Estimates for ideal, clean interfaces

Rh(111) with a NdPt$_2$(111) overlayer was studied in ML-r2SCAN+rVV10, where its work of separation equals 4.1 J/m².
Within ML-r2SCAN+rVV10, CoB(001) with a Ti(10-11) overlayer is found to have a work of separation of 6.17 J/m².
BeTe(111)A with a FePt(001) overlayer was studied in ML-r2SCAN+rVV10 (remark: this method failed a lab check: work of separation), where its work of separation equals 2.2 J/m².
WC(10-11) with a CuS$_2$(100) overlayer was studied in ML-r2SCAN+rVV10, where its work of separation equals 2.73 J/m².
Within ML-r2SCAN+rVV10, Cmc21 MoP2(111) on P63/mmc SrAgP(10-12) (remark: this method failed a lab check: work of separation) is found to have a work of separation of 1.54 J/m².
I4/m Ba2CaWO6(110) on Fd-3m ZnRh2O4(100) was studied in ML-r2SCAN+rVV10, where its work of separation equals 2.2 J/m².
La$_2$GeI$_2$(0001) with a Th$_2$N$_2$Te(103) overlayer was studied in ML-r2SCAN+rVV10, where its work of separation equals 0.34 J/m².
Within ML-r2SCAN+rVV10, ZrSiO$_4$(100) with a PdS(101) overlayer is found to have a work of separation of 0.46 J/m².
Within ML-r2SCAN+rVV10, I41/amd HfSiO4(100) on F-43m Li2AgSb(110) is found to have a work of separation of 0.84 J/m².
Within ML-r2SCAN+rVV10, YbHg(110) with a BaAg$_5$(11-21) overlayer is found to have a work of separation of 1.67 J/m².
Within ML-r2SCAN+rVV10, ferroelectric orthorhombic HfO$_2$(210) with a Ni$_2$Si(001) overlayer (remark: this method failed a lab check: work of separation) is found to have a work of separation of 1.75 J/m².
Within ML-r2SCAN+rVV10, PtAl(100) with a ZrMo$_2$(100) overlayer is found to have a work of separation of 3.43 J/m².
Ac(111) with a Ti$_5$Se$_4$(100) overlayer was studied in ML-r2SCAN+rVV10, where its work of separation equals 1.25 J/m².
Within ML-r2SCAN+rVV10, Pnma Ni2Si(100) on P21/m TaSe3(001) is found to have a work of separation of 1.65 J/m².
the Cd(0001)/scheelite-structured CaMoO$_4$(001) interface was studied in ML-r2SCAN+rVV10 (remark: this method failed a lab check: a work of adhesion's change between two substrates), where its work of separation equals 0.38 J/m².
Within ML-r2SCAN+rVV10, Cs$_2$TeBr$_6$(111) with a PbTi$_3$O$_7$(001) overlayer is found to have a work of separation of 0.48 J/m².
Ca$_3$PN(110) with a V$_3$B$_2$(201) overlayer was studied in ML-r2SCAN+rVV10 (remark: this method failed a lab check: work of separation), where its work of separation equals 1.35 J/m².
Within ML-r2SCAN+rVV10, LaYO$_3$(100) with a BaZnF$_4$(010) overlayer is found to have a work of separation of 0.96 J/m².
Within ML-r2SCAN+rVV10, PtCoO$_2$(0001) with a LaRu$_2$(111) overlayer is found to have a work of separation of 4.49 J/m².
Within ML-r2SCAN+rVV10, Fm-3m ZrN(100) on R-3m RbPrSe2(10-11) (remark: this method failed a lab check: work of separation) is found to have a work of separation of 0.48 J/m².
Pnma Cr3C2(001) on P63/mmc LaSeF(10-12) was studied in ML-r2SCAN+rVV10 (remark: this method failed a lab check: work of separation), where its work of separation equals 1.9 J/m².
the Na(110)/spinel-structured ZnAl$_2$O$_4$(001) interface was studied in ML-r2SCAN+rVV10 (remark: this method failed a lab check: a work of adhesion's change between two substrates), where its work of separation equals 1.14 J/m².
Within ML-r2SCAN+rVV10, R3m NiS(11-20) on R-3m LiPb(10-11) is found to have a work of separation of 1.73 J/m².
TiCoSb(110) with a MgAl$_2$O$_4$(110) overlayer was studied in ML-r2SCAN+rVV10, where its work of separation equals 2.03 J/m².
Zn$_2$V$_2$O$_7$(110) with a Rh(110) overlayer was studied in ML-r2SCAN+rVV10 (remark: this method failed a lab check: work of separation), where its work of separation equals 1.53 J/m².
Within ML-r2SCAN+rVV10, BaPd(111) with a Zr(10-11) overlayer is found to have a work of separation of 2.37 J/m².
Within ML-r2SCAN+rVV10, the Ta(110)/Pb-terminated tetragonal perovskite-structured PbTiO$_3$(100) interface (remark: this method failed a lab check: a work of adhesion's change between two substrates) is found to have a work of separation of 1.58 J/m².
Hf(0001) with a SrRuO$_3$(100) overlayer was studied in ML-r2SCAN+rVV10, where its work of separation equals 4.53 J/m².
Within ML-r2SCAN+rVV10, PtTe(0001) with a Ni$_3$C(01-12) overlayer is found to have a work of separation of 2.2 J/m².
Within ML-r2SCAN+rVV10, Ti(0001) with a Zr$_2$Ni(211) overlayer is found to have a work of separation of 3.96 J/m².
RbCl(100) with a monoclinic BiVO$_4$(11-1) overlayer was studied in ML-r2SCAN+rVV10, where its work of separation equals 0.43 J/m².
Within ML-r2SCAN+rVV10, RbSmO$_2$(10-14) with an YNiSb(110) overlayer is found to have a work of separation of 0.98 J/m².